These calculated values have been blurred a little, so none is exact

{"compound": "4H-SiC", "system": "magnesium–carbon complex (Mg_{Si}–C_{i})", "method": "approximate HSE", "remark": "Mg_Si–C_i can rearrange into a lower defect", "(0/+1) thermodynamic transition level above the valence band edge [eV]": 1.45}
{"compound": "hafnon (HfSiO4)", "system": "silicon–titanium complex (Si_{Hf}–Ti_{Hf})", "method": "approximate HSE", "pair binding energy (positive = bound) for Si_{Hf}^0 + Ti_{Hf}^-1 → (Si_{Hf}-Ti_{Hf})^-1 [eV]": 0.49}
{"compound": "diamond cubic Si", "system": "aluminum–lithium complex (Al_{Si}–Li_{i})", "method": "approximate HSE", "pair binding energy (positive = bound) for neutral pair from neutral constituents [eV]": 1.71}
{"compound": "m-ZrO2", "system": "hafnium–yttrium complex (Hf_{Zr}–Y_{Zr})", "method": "approximate HSE", "remark": "the host may rearrange around Y_Zr(+1)", "pair binding energy (positive = bound) for Hf_{Zr}^0 + Y_{Zr}^+1 → (Hf_{Zr}-Y_{Zr})^+1 [eV]": -0.44}
{"compound": "Ga2O3", "space_group": "C2/m", "system": "F migration by the interstitial mechanism, β-phase, charge +1", "method": "approximate r²SCAN", "remark": "The lowest form's or the saddle's largest moves, in the smaller cell and then in HSE06, add up to over 0.8 Å, so HSE06's value is less sure; At the highest saddle the closed shell isn't the lowest electronic state", "migration barrier Em in the [0 1 0] direction [eV]": 1.51}
{"compound": "HfZrO4", "space_group": "Pc", "system": "La on Hf's site, an ordered alloy", "method": "approximate HSE", "remark": "the host may rearrange around La_Hf(+1); the host may rearrange around La_Hf(+2)", "(+1/+2) thermodynamic transition level above the valence band edge [eV]": -0.07}
{"compound": "baddeleyite-type HfO2", "system": "calcium–strontium complex (Ca_{Hf}–Sr_{Hf})", "method": "approximate HSE", "remark": "the host may rearrange around Ca_Hf–Sr_Hf(-2); the host may rearrange around Ca_Hf(0)", "pair binding energy (positive = bound) for Ca_{Hf}^0 + Sr_{Hf}^-2 → (Ca_{Hf}-Sr_{Hf})^-2 [eV]": 1.58}
{"compound": "wurtzite AlN", "system": "hafnium–vacancy complex (Hf_{Al}–V_{Al})", "method": "approximate HSE", "(-1/0) thermodynamic transition level below the conduction band edge [eV]": 3.87}
{"compound": "alpha-quartz GeO2", "system": "aluminum–yttrium complex (Al_{Ge}–Y_{Ge})", "method": "approximate HSE", "remark": "Al_Ge–Y_Ge can rearrange into a lower defect; Y_Ge can rearrange into a lower defect", "pair binding energy (positive = bound) for neutral pair from neutral constituents [eV]": 2.1}
{"compound": "wurtzite ZnO", "space_group": "P6_3mc, No. 186", "system": "copper–gallium complex (Cu_{Zn}–Ga_{Zn})", "method": "approximate HSE", "pair binding energy (positive = bound) for Cu_{Zn}^0 + Ga_{Zn}^+1 + e⁻ → (Cu_{Zn}-Ga_{Zn})^0 [eV]": 0.22}
{"compound": "GaN", "space_group": "P6_3mc, No. 186", "system": "bromine hopping between interstitial positions, wurtzite, charge state +1", "method": "approximate HSE", "remark": "In r2SCAN a form with the displaced host atom further from the guest, or the host further rearranged, lies up to 0.2 eV below the lowest compact form", "migration barrier in the (0 0 1) plane [eV]": 0.86}
{"compound": "alpha-quartz SiO2", "space_group": "P3221", "system": "C on Si's site next to Hf on Si's site", "method": "approximate HSE", "remark": "C_Si–Hf_Si(-2) can rearrange into a lower defect; C_Si–Hf_Si(-2) has rearranged away from the named sites; the host may rearrange around C_Si–Hf_Si(-2); C_Si–Hf_Si can rearrange into a lower defect; some electrons of C_Si(-2) may be the host's own; the host may rearrange around C_Si(-2)", "pair binding energy (positive = bound) for C_{Si}^-2 + Hf_{Si}^0 → (C_{Si}-Hf_{Si})^-2 [eV]": 2.4}